Approximate values from a learned model (not simulated directly).

When N15H13F in Cc is calculated with ML-r²SCAN+rVV10, the energy separation between the two highest valence bands is 0.006 eV.

When Sc2RuGa3 in R-3m is calculated with ML-r2SCAN, the E is 171 GPa.

We ran ML-HSE06 on the BaPdO3 (111) surface in C2/m (from the bulk band edges) and found that its electron affinity (EA) is 3.03 eV.

We ran ML-r²SCAN+rVV10 on Sr3Au2Bi2 in C2/m and found that its real part of the dielectric function at 633 nm is 6.6.